# Surrogate-model predictions for real and hypothetical materials (not simulated directly)

With ML-HSE06, on the structure from r2SCAN, we obtain for Ni3PH3O11 (Pmc2_1, No. 26) an electronic contribution to the dielectric constant of 3.71.